O6Sc2W [P42/mnm]
functional: ML-r²SCAN shifted to the HSE06 gap
n(0): 2.18

Ge11Te42S47 glass
functional: ML-r²SCAN+rVV10
remark: a learned potential made the glass
average coordination number: 2.3

CoNi4Sn [C2/m]
functional: ML-r2SCAN
DOS at the Fermi level (SOC included): 0.75 per eV per atom

Ba4Ge3Mn2O14 [Cc]
functional: ML-r2SCAN
DOS-weighted average phonon frequency ωav: 343 cm^-1

CdGa4SSb4 [R3m], at T = 300 K
functional: ML-r²SCAN+rVV10
median relaxation time τ of the heat carriers: 76 ps

AgInOTe [R3m]
functional: ML-r²SCAN+rVV10
DOS-weighted average phonon frequency ωav: 164 cm^-1

Mg6Cu3H23C21N2 [P1]
functional: ML-r²SCAN+rVV10
ΔE(VB1–VB2): 0.128 eV

Au2CoIr2La [P-3m1]
functional: ML-r2SCAN
K: 148 GPa

Bi16U3 [R-3m]
functional: ML-r²SCAN+rVV10
shear-wave speed cs: 1.27 km/s

Al3IrLa [I4mm]
functional: ML-r2SCAN
product of bulk resistivity and mean free path (ρ0λ) along the optimal axis: 12.2 ×10⁻¹⁶ Ω m²

BiLa2S [R-3m]
functional: ML-r2SCAN
K: 65 GPa

AgAl2Ti4Zr [I-4m2]
functional: ML-r2SCAN
interband ε2 at 3 eV: 14.2

CoK2O4Sn [Fddd]
functional: ML-r²SCAN+U
energy advantage of parallel spin alignment over the best alternative arrangement: -4 meV per magnetic atom

GaRu2V [P4/mmm]
functional: ML-r2SCAN
elastic stiffness C66: 139.0 GPa

Al3Br3I [Pnma]
functional: ML-r²SCAN+rVV10
Debye sound velocity vD: 1.65 km/s

AgCu2Ga2GeY2 [Cm]
functional: ML-r2SCAN
density of states at the Fermi level: 0.272 per eV per atom